{"formula": "Zn0.6875Cd0.3125Se0.8125Te0.1875/GaAs1−xSbx (x = 0.4375) interface, pseudomorphic on InP(001)", "xc": "ML-HSE06+SOC", "remark": "this method failed a lab check", "hole barrier from the first layer into the second [eV]": -0.96}
{"formula": "In0.25Al0.5625Ga0.1875As/AlAs1−xPx (x = 0.5) interface, pseudomorphic on GaAs(001)", "xc": "ML-HSE06+SOC", "remark": "this method failed a lab check", "hole barrier from the first layer into the second [eV]": 0.53}